# Approximate values from a learned model for known or invented materials

Task: estimate the ML-HSE06 result for the (01-1) ordered AgGa0.75Al0.25Se2 surface (P1) (from the bulk band edges).
Answer: electron affinity (EA) 4.4 eV

Task: estimate the ML-r2SCAN result for the (100) ordered Mg0.25Cd0.75Se surface (P-43m) (from the bulk band edges).
Answer: electron affinity (EA) 4.3 eV

Task: estimate the ML-HSE06 result for the (110) surface of K3Rb2Ta5Se8S12 (P1) (from the bulk band edges).
Answer: electron affinity (EA) 2.8 eV

Q: What does ML-HSE06 give for the (100) Sc2TiO5 surface (Pnma) (from the bulk band edges)?
A: The electron affinity (EA) is 2.8 eV.

Task: estimate the ML-HSE06 result for the (112) CsAuF4 surface (I4/mcm) (from the bulk band edges).
Answer: electron affinity (EA) 4.5 eV

Task: estimate the ML-HSE06 result for the (001) BaLaGaSe4 surface (P21/m) (from the bulk band edges).
Answer: electron affinity (EA) 1.6 eV

Task: estimate the ML-HSE06 result for the (0001) surface of InFeTe2 (R3m) (from the bulk band edges).
Answer: electron affinity (EA) 4.1 eV

Task: estimate the ML-HSE06 result for the (10-14) surface of MgMn3O7 (R-3) (from the bulk band edges).
Answer: electron affinity (EA) 5.2 eV

Task: estimate the ML-HSE06 result for the (100) ordered GaAs0.25P0.75 surface (Amm2) (from the bulk band edges).
Answer: electron affinity (EA) 3.6 eV

Task: estimate the ML-HSE06 result for the (11-20) surface of Ce(HTeO2)3 (R3m) (from the bulk band edges).
Answer: electron affinity (EA) 2.5 eV

Q: What does ML-HSE06 give for the (10-14) Rb2Zr3OF12 surface (R-3m) (from the bulk band edges)?
A: The electron affinity (EA) is 2.1 eV.

Q: What does ML-HSE06 give for the (0001) ZnGa8V7O24 surface (P-3m1) (from the bulk band edges)?
A: The electron affinity (EA) is 3.9 eV.

Q: What does ML-HSE06 give for the (20-1) Ba2BeB2S6 surface (C2/m) (from the bulk band edges)?
A: The electron affinity (EA) is 3.3 eV.

Task: estimate the ML-r2SCAN+rVV10 result for the (110) Cs2SnH6 surface (Fm-3m) (from the bulk band edges).
Answer: electron affinity (EA) 2.5 eV

Q: What does ML-HSE06 give for the (210) KCl surface (Fm-3m) (from the bulk band edges)?
A: The electron affinity (EA) is 0.6 eV.

Q: What does ML-r2SCAN give for the (111) Ba2SmNbO6 surface (Fm-3m) (from the bulk band edges) (remark: 4f levels left out)?
A: The electron affinity (EA) is -0.5 eV.

Task: estimate the ML-HSE06 result for the (001) BiPS3 surface (Pnma) (from the bulk band edges).
Answer: electron affinity (EA) 4.4 eV

Q: What does ML-HSE06 give for the (0001) surface of Ba3Mg2Cu2As4 (P-3m1) (from the bulk band edges)?
A: The electron affinity (EA) is 1.6 eV.

Q: What does ML-r2SCAN+U+rVV10 give for the (001) C4H6Mn2O6 surface (P21/c) (from the bulk band edges)?
A: The electron affinity (EA) is 1.5 eV.

Task: estimate the ML-HSE06 result for the (01-12) Cr6SbO12 surface (P-3) (from the bulk band edges).
Answer: electron affinity (EA) 3.5 eV

Q: What does ML-HSE06 give for the (10-11) surface of Sr2PdPtO6 (R-3) (from the bulk band edges)?
A: The electron affinity (EA) is 4.0 eV.

Q: What does ML-HSE06 give for the (001) Sr3Ti3AlN7 surface (P-1) (from the bulk band edges)?
A: The electron affinity (EA) is 1.1 eV.

Q: What does ML-r2SCAN+rVV10 give for the (131) InAlTe3 surface (Cc) (from the bulk band edges)?
A: The electron affinity (EA) is 4.2 eV.

Q: What does ML-r2SCAN+rVV10 give for the (001) surface of Cd2SnGeAs4 (I-4) (from the bulk band edges)?
A: The electron affinity (EA) is 4.9 eV.